1. CuScO₂ (P6₃/mmc): ML-HSE06+D3 static permittivity 11.4
2. MgVSi2O6 (P21/c): ML-r2SCAN+U and HSE06 static permittivity 6.7
3. Ag2CdZrSe2Te2 (C2): ML-r2SCAN and r2SCAN+rVV10 static permittivity 9.8
4. Li₂MgGeO₄ (P1): ML-r2SCANh static permittivity 6.00
5. Cs₂LiScBr₆ (R3̄m): ML-r2SCAN and r2SCAN+rVV10 static permittivity 8.1
6. BaF₂ (C222₁): ML-r2SCAN static permittivity 9.1
7. CsOs(PO₄)₂ (P3̄): ML-r2SCAN static permittivity 8.7
8. CuAs₂ (P2₁/c): ML-r2SCAN static permittivity 19.0
9. Ba₂LaWO₆ (C2/m): ML-r2SCAN+U and HSE06 static permittivity 33.6
10. MgMo₂O₄ (I4̄m2): ML-r2SCAN static permittivity 9.8
11. BaTaF7 (P21/m): ML-r2SCAN0 static permittivity 8.7
12. Ba₂ZnP₂ (Cmc2₁): ML-r2SCAN and r2SCAN+rVV10 static permittivity 18.5
13. Y4Ga4O11 (P1): ML-r2SCAN, with HSE06's ε∞ static permittivity 21.8
14. Fe(HSO₃)₂ (P2₁/c): ML-r2SCAN and HSE06 static permittivity 5.65
15. Fr₂KMnV₂F₁₄ (P1): ML-r2SCAN+U and HSE06 static permittivity 7.0
16. Ba3Co2V4O14F2 (C2/m): ML-r2SCAN+U and HSE06 static permittivity 11.0
17. Sr₄Sn₅Si₄O₂₂ (C2/m): ML-r2SCAN static permittivity 10.0
18. TaAlRuSn (F4̄3m): ML-r2SCAN static permittivity 52.6
19. K₂SnO₂ (P2₁2₁2₁): ML-r2SCAN static permittivity 8.2
20. LiBa₃SbO₆ (R3̄c): ML-r2SCAN static permittivity 17.3
21. HgMg₂Te₃ (Cc): ML-r2SCAN and r2SCAN+rVV10 static permittivity 10.4
22. Ra4Sr2Hf5TiO18 (Amm2): ML-r2SCAN static permittivity 45.0
23. BaHfSe₃ (C2/c): ML-r2SCAN and r2SCAN+rVV10 static permittivity 35.4
24. RaCa2Tl3V3O15 (P21): ML-r2SCAN static permittivity 15.4
25. ThPPbO₅ (I4): ML-r2SCAN static permittivity 27.3
26. BaRaFe₂O₅ (C2): ML-PBE0 static permittivity 17.9
27. Nb₄VAgSnO₁₅ (P1̄): ML-r2SCAN static permittivity 34.9
28. Li₃ZrSbO₆ (P2/m): ML-r2SCAN static permittivity 20.7
29. MgBeCdSi₃P₆ (I4̄2m): ML-r2SCANh static permittivity 10.1
30. Ca₂ZrOCl₆ (Pmn2₁): ML-r2SCAN static permittivity 8.1
31. Na3BiSe3 (I-43m): ML-r2SCAN and r2SCAN+rVV10 static permittivity 10.0
32. Cd2BN2Cl (Pnma): ML-r2SCAN static permittivity 10.2